rhombohedral Y3Th3Re2B18C6 (#166), (10-17) surface plane
functional: ML-DFT (r2SCAN)
surface energy: 2.10 J/m2

cubic MnO2 (manganese dioxide) (#205), (111) surface plane
functional: ML-r2SCAN+rVV10
surface energy: 1.54 J/m2

cubic Pd3Ti7 (#229), pair of Ti_Pd and Pd_Ti antisite defects, charge: 0
functional: ML-DFT (r2SCAN)
energy to exchange two nearby atoms: 0.84 eV

amorphous Hf0.64La0.2Si0.16O1.405N0.33
functional: ML-r2SCAN+rVV10
remark: a learned potential made the glass
formation energy: -3.23 eV/atom

amorphous La38P35Mg20Si7 oxide
functional: ML-r2SCAN+rVV10
remark: a learned potential made the glass
density: 4.41 g/cm³

YLaMgIn (F-43m)
functional: ML-DFT (r2SCAN)
plasma frequency: 2.74 eV

YCu (Pm-3m), neutral Y vacancy, Y-rich
functional: ML-DFT (r2SCAN)
formation energy: 2.13 eV

trigonal TaRu8Rh19 (#156), (0001) surface plane
functional: ML-RPBE
adsorption energy of N by RPBE: -0.13 eV

orthorhombic Cu3P (copper(I) phosphide) (#59), (010) surface plane
functional: ML-DFT (r2SCAN)
work function: 4.78 eV

monoclinic Sr2CuAtO6 (#12), Vac(O) migration, path: the easiest
functional: ML-r2SCAN on a learned potential's paths
migration barrier: 0.71 eV

monoclinic Hf4Ga4CuMo3O24 (#14), at 300 kelvin
functional: ML-r2SCAN+U
isotopically pure lattice thermal conductivity: 3.4 W/(m K)

Y0.5Bi0.5Al0.25In0.75O3/KxNa1−xNbO3 (x = 0.5) heterojunction, coherently strained to (001)-oriented SrTiO3
functional: an ML model of a dielectric-dependent hybrid + spin-orbit coupling
remark: this method failed a lab check
electron barrier from the first layer into the second: -1.90 eV

monoclinic PdSnSb (#14), (011) surface plane
functional: ML-RPBE
adsorption energy of COOH by RPBE: -0.07 eV

VNiAu (P-62m), Au migration by the interstitial mechanism, path: the easiest
functional: ML-r2SCAN on a learned potential's paths
migration barrier: 0.28 eV

Rh(111) on CeO2(111) (fluorite structure)
functional: ML-r2SCAN+rVV10 with HSE06 band edges
electron barrier: 0.90 eV

orthorhombic ScNbPt2Sn2 (#31), temperature: 300
functional: ML-DFT (r2SCAN)
mean lattice thermal conductivity with one isotope of each element at 300 K by the Boltzmann equation in r2SCAN: 10.8 W/(m K)

In0.625Ga0.375As/In0.875Al0.125As0.4375P0.5625 on In0.875Al0.125As(001)
functional: ML-HSE06 + spin-orbit coupling
remark: this method failed a lab check
hole barrier from the first layer into the second: 0.27 eV

tetragonal IH2 (#139), (110) surface plane
functional: ML-DFT (r2SCAN)
surface energy: 0.03 J/m2

hexagonal Pr3Al2GaCu2Au (#189)
functional: ML-DFT-PBEsol
shear modulus: 32.9 GPa

Sr2AgO2F (R-3m), (0001) surface, from the bulk band edges
functional: ML-DFT (r2SCAN)
ionization energy: 5.32 eV

amorphous Ru0.6Dy0.4O1.1N0.47 on Ga2AsSb
functional: ML-r2SCAN with hybrid band edges
remark: a learned potential made the glass; this method failed a lab check; 4f levels left out
electron barrier: 1.00 eV

InAlAs2(110) with a Ta2AlC overlayer
functional: ML-r2SCAN with HSE06 band edges
remark: this method failed a lab check
electron barrier: 0.20 eV

monoclinic AuGa3N4 (#8), neutral vacant N site (Vac(N)), N-rich chemical potentials
functional: ML-DFT (r2SCAN)
formation energy: 0.22 eV

monoclinic Y2MnCuO6 (#14)
functional: ML-r2SCAN+U
shear modulus: 78 GPa